These calculated values have been blurred a little, so none is exact.

Density functional theory with approximate r2SCAN puts the diffusion activation energy for W migration by the vacancy mechanism in Au (Fm-3m, fcc, on Au's site, paired with a vacancy of Au) at about 1.37 eV.
Question: For the C–Si complex (C_N–Si_Al) in 2H-AlN, what is the E_bind (energy released on pairing) for neutral pair from neutral constituents in approximate HSE06? Answer: about 5.0 eV.
Approximate r2SCAN puts the binding energy between a solute atom and a vacancy (positive if favourable) for Zn migration by the vacancy mechanism in Au (Fm-3m, fcc, on Au's site, paired with a vacancy of Au) at 0.04 eV.
In this work, the ΦBn shift for As-doped a-Ti0.50Si0.50/Si contact sample 14 (dopant on Si site 3, layer 1, coordination: 4 Ti + 2 Si) at the approximate r²SCAN (Ansatz, unrelaxed) level is about -0.07 eV.
The approximate HSE06 functional places the (0/−) CTL below the CBM for Au on Si's site next to interstitial C in diamond cubic Si (Fd-3m) (remark: Au_Si–C_i(-1) can rearrange into a lower defect; Au_Si–C_i can rearrange into a lower defect) at about 0.8 eV.
[approximate HSE06] The E_bind (energy released on pairing) for neutral pair from neutral constituents for the Al–Zr complex (Al_Hf–Zr_Hf) in HfO2 (Pca21) is -0.36 eV.
Approximate r2SCAN predicts the E_f^vac for diffusion of Pt-site W via Pt vacancies in Pt (Fm-3m, fcc) to be 0.58 eV.
Here the work of separation per unit area for Fm-3m Co(110) on Fd-3m ZnFe2O4(110) (remark: this method failed a lab check: work of separation) is given by approximate r²SCAN+rVV10 as 2.63 J/m².
